Surrogate-model predictions

film of Zn2SnO4(001) [spinel (100)] on cubic GeTe(100); ML-predicted r²SCAN+rVV10; ideal work of separation: 1.5 J/m^2
film of TaB2(0001) on HfTe3(001); ML-predicted r²SCAN+rVV10; ideal work of separation: 1.9 J/m^2
film of YRh2(100) on Nb3Te(111); ML-predicted r²SCAN+rVV10; ideal work of separation: 3.9 J/m^2
Fm-3m Pb(111) on P63/mcm Ti5Si3(10-11); ML-predicted r²SCAN+rVV10; ideal work of separation: 2 J/m^2
film of CuAl(001) on InSe(0001) (P63/mmc); ML-predicted r²SCAN+rVV10 (remark: this method failed a lab check: work of separation); ideal work of separation: 0.7 J/m^2
film of ScPtSb(110) on MgSe2(110); ML-predicted r²SCAN+rVV10; ideal work of separation: 1.8 J/m^2
film of CsS(101) on NaO(10-10); ML-predicted r²SCAN+rVV10; ideal work of separation: 0.8 J/m^2
film of LiPd(10-10) on Bi2OS2(001); ML-predicted r²SCAN+rVV10 (remark: this method failed a lab check: work of separation); ideal work of separation: 1.3 J/m^2